These calculated values have been blurred a little, so none is exact

With approximate DFT-HSE06, we obtain for a strontium–titanium defect pair (Sr_Hf–Ti_Hf) in baddeleyite-type hafnium oxide (remark: the host may rearrange around Sr_Hf–Ti_Hf(0); the host may rearrange around Sr_Hf(0)) a binding energy (positive if they attract) (between neutral defects) of 0.93 eV.
Calculations on N on O's site next to interstitial Li in wurtzite ZnO in P63mc with approximate DFT-HSE06 yield a binding energy (positive if they attract) (N_O(0) + Li_i(+1) → N_O–Li_i(+1)) of 0.04 eV.
Calculations on a nitrogen–copper defect pair (N_O–Cuᵢ) in alpha-alumina with approximate DFT-HSE06 yield a binding energy (positive if they attract) (between neutral defects) of 5.67 eV.
Calculations on a chlorine–oxygen defect pair (Cl_C–Oᵢ) in 4H-silicon carbide with approximate DFT-HSE06 yield a transition level above valence band (+1/0) of 2.5 eV.
With approximate DFT-HSE06, we obtain for a carbon–oxygen defect pair (C_S–O_S) in 2H-molybdenum disulfide (remark: C_S–O_S(-1) has its parts in two layers) a binding energy (positive if they attract) (Fermi level at the conduction band's bottom) of -0.24 eV.
With approximate DFT-HSE06, we obtain for a boron–manganese defect pair (B_Si–Mnᵢ) in diamond cubic silicon (remark: at or just beyond a band edge in HSE06) a transition level above valence band (0/-1) of 1.08 eV.
Calculations on Mg on Zr's site next to a vacancy of O in monoclinic ZrO2 in P21/c with approximate DFT-HSE06 yield a transition level above valence band (0/-1) of 4.55 eV.
Calculations on a native oxygen interstitial in alpha-quartz silica with approximate DFT-HSE06 yield a transition level above valence band (0/-1) of 4.48 eV.
Calculations on a vacancy of Hf next to interstitial H in HfZrO4 in Pc (an ordered alloy) with approximate DFT-HSE06 (remark: the host may rearrange around v_Hf–H_i(0); v_Hf(0) can rearrange into a lower defect; the host may rearrange around v_Hf(0); v_Hf can rearrange into a lower defect) yield a binding energy (positive if they attract) (between neutral defects) of 4.92 eV.